All values below are estimates from a machine-learned model of what the named method would give, not calculations or measurements. Some random noise has been added.

Entry for TaN-terminated ε-TaN-structured TaN (11-21) coated with Cu (111), with 0.17 ML of Ti at the boundary (remark: not checked against measurements): ML-estimated DFT (r2SCAN) relaxed work of separation (cost per unit area of detaching the film, with the impurity on the more favourable face) = 2.7 J/m2.
Note on the interface between Ir (001) and rutile-structured TiO2 (100) containing 1.1e15 atoms/cm² of N (remark: this method failed a lab check: a work of adhesion's change between two substrates): relaxed separation work with ML-estimated r2SCAN+rVV10 is about 0.39 J/m2.
The short answer is that the ML-estimated DFT (r2SCAN) interfacial work of separation for the TiN (001)/La-terminated La2SiO5 (010) interface after the addition of N at a coverage of 0.38 ML (remark: not checked against measurements) is 0.6 J/m2.
For the interfacial work of separation of the Au (001)/Nb2C (01-12) junction incorporating 3.5e14 atoms/cm² of B (remark: this method has passed no lab check, and failed one on pairs that react), ML-estimated r2SCAN+rVV10 yields 3.4 J/m2.
Entry for the Sn (100)/α-cristobalite-structured SiO2 (111) interface after the addition of N at 0.42 monolayer coverage (remark: this method failed a lab check: a work of adhesion's change between two substrates): ML-estimated r2SCAN+rVV10 relaxed separation energy per unit area = about 1.10 J/m2.
